Estimates for ideal, clean interfaces

When P4/mmm NbRu(101) on Pm-3n Mo3Si(100) is calculated with ML-estimated r2SCAN+rVV10, the W<sub>sep</sub> is 4.5 J m⁻².
When Fm-3m Au(110) on P-3m1 TiTe2(0001) is calculated with ML-estimated r2SCAN+rVV10, the W<sub>sep</sub> is 1 J m⁻².
When TaNi<sub>3</sub>(010)/TiRe(100) is calculated with ML-estimated r2SCAN+rVV10, the W<sub>sep</sub> is 6.97 J m⁻².
We ran ML-estimated r2SCAN+rVV10 on calcium magnesium nitride (0001)/magnesium germanium arsenide (001) and found that its W<sub>sep</sub> is 0.92 J m⁻².
When Pm-3m LaB6(111) on Fm-3m Ac(111) is calculated with ML-estimated r2SCAN+rVV10, the W<sub>sep</sub> is 1.78 J m⁻².
We ran ML-estimated r2SCAN+rVV10 on potassium selenide (111)/SiC<sub>2</sub>N<sub>4</sub>(111) and found that its W<sub>sep</sub> is 1 J m⁻².
We ran ML-estimated r2SCAN+rVV10 on chromium tetraboride (001)/CaGa<sub>4</sub>O<sub>7</sub>(100) (remark: this method failed a lab check: work of separation) and found that its W<sub>sep</sub> is 2.14 J m⁻².
We ran ML-estimated r2SCAN+rVV10 on indium fluoride (0001)/c-BN(111)B and found that its W<sub>sep</sub> is 1.77 J m⁻².
When hafnium disilicide (010)/La<sub>3</sub>TaO<sub>7</sub>(001) is calculated with ML-estimated r2SCAN+rVV10 (remark: this method failed a lab check: work of separation), the W<sub>sep</sub> is 2.42 J m⁻².
When pentamolybdenum trisilicide (110)/HgCdO<sub>2</sub>(11-1) is calculated with ML-estimated r2SCAN+rVV10 (remark: this method failed a lab check: work of separation), the W<sub>sep</sub> is 2.78 J m⁻².
We ran ML-estimated r2SCAN+rVV10 on molybdenum phosphide (0001)/dihafnium silicide (101) and found that its W<sub>sep</sub> is 4.32 J m⁻².
We ran ML-estimated r2SCAN+rVV10 on YGa<sub>2</sub>(10-11)/IrGe(011) and found that its W<sub>sep</sub> is 2.49 J m⁻².
When I-42m Zr3GeO8(001) on P-3m1 HfSe2(0001) is calculated with ML-estimated r2SCAN+rVV10, the W<sub>sep</sub> is 0.27 J m⁻².
We ran ML-estimated r2SCAN+rVV10 on Fm-3m YP(100) on Pnma TiB(001) and found that its W<sub>sep</sub> is 1.94 J m⁻².
We ran ML-estimated r2SCAN+rVV10 on titanium(10-10)/bcc tungsten(110) and found that its W<sub>sep</sub> is 5.94 J m⁻².
We ran ML-estimated r2SCAN+rVV10 on aluminum(111)/titanium(III) oxide (0001) and found that its W<sub>sep</sub> is 1.78 J m⁻².
We ran ML-estimated r2SCAN+rVV10 on P-31m Ta2N(0001) on Imm2 Cu2GeTe3(121) and found that its W<sub>sep</sub> is 3.26 J m⁻².
When Pbam Y4C5(100) on P63/mmc Re(0001) is calculated with ML-estimated r2SCAN+rVV10, the W<sub>sep</sub> is 2.28 J m⁻².
We ran ML-estimated r2SCAN+rVV10 on Hf<sub>2</sub>Ge(112)/dysprosium(10-10) and found that its W<sub>sep</sub> is 2.79 J m⁻².
We ran ML-estimated r2SCAN+rVV10 on cobalt aluminide (111)/AlB2-type yttrium disilicide (10-10) and found that its W<sub>sep</sub> is 4.6 J m⁻².
We ran ML-estimated r2SCAN+rVV10 on P21/c TaON(100) on P-3m1 CaZn2P2(0001) and found that its W<sub>sep</sub> is 0.64 J m⁻².
When molybdenum mononitride (10-10)/platinum(111) is calculated with ML-estimated r2SCAN+rVV10, the W<sub>sep</sub> is 3.49 J m⁻².
When BaAg<sub>5</sub>(0001)/antimony(0001) is calculated with ML-estimated r2SCAN+rVV10, the W<sub>sep</sub> is 0.92 J m⁻².
When barium triselenide (001)/strontium tungstate (001) is calculated with ML-estimated r2SCAN+rVV10, the W<sub>sep</sub> is 0.48 J m⁻².
When calcium bromide (010)/KSnAs(10-10) is calculated with ML-estimated r2SCAN+rVV10, the W<sub>sep</sub> is 0.36 J m⁻².
When P42/mnm MoO2(101) on P-3m1 SrMg2Sb2(0001) is calculated with ML-estimated r2SCAN+rVV10 (remark: this method failed a lab check: work of separation), the W<sub>sep</sub> is 1.34 J m⁻².
When YCu<sub>5</sub>(10-10)/TmTl(100) is calculated with ML-estimated r2SCAN+rVV10, the W<sub>sep</sub> is 2.86 J m⁻².
When RbLuO<sub>2</sub>(10-14)/Ca<sub>2</sub>PI(10-14) is calculated with ML-estimated r2SCAN+rVV10, the W<sub>sep</sub> is 0.56 J m⁻².
When SrSn(001)/SrMg(111) is calculated with ML-estimated r2SCAN+rVV10, the W<sub>sep</sub> is 1.19 J m⁻².
We ran ML-estimated r2SCAN+rVV10 on Co<sub>2</sub>MnSi(110)/dicobalt boride (101) and found that its W<sub>sep</sub> is 4.2 J m⁻².
When Pm-3m YMg(110) on P63/mmc Zr(10-10) is calculated with ML-estimated r2SCAN+rVV10, the W<sub>sep</sub> is 2.48 J m⁻².
We ran ML-estimated r2SCAN+rVV10 on sodium(110)/Ca<sub>4</sub>As<sub>2</sub>O(101) (remark: this method failed a lab check: work of separation) and found that its W<sub>sep</sub> is 0.57 J m⁻².